At the ML-r2SCAN level, a-Ge<sub>9</sub>Sb<sub>48</sub>Se<sub>14</sub>S<sub>29</sub> (at.%) (remark: a learned potential made the glass) shows a static relative permittivity of 25.2.